Neural-network predictions for possibly hypothetical materials (not first-principles results).

1. Fd-3m Ca2Ta2O7(110) on I-42d CuGaS2(110): ML-r2SCAN+rVV10 with HSE06 band edges conduction band offset (film relative to the substrate) 0.35 eV